Q: What does ML-r2SCAN with HSE06 band edges give for a Sn-site vacancy in cubic TiPdSn (F4̄3m, #216) (in the growth that favours it most) (remark: further charges may be stable)?
A: The defect formation enthalpy with the Fermi energy at midgap is 3.50 eV.

Q: What does ML-r2SCAN+rVV10 give for Ba2YSe3 (P-3m1)?
A: The E_form is -2.27 eV/atom.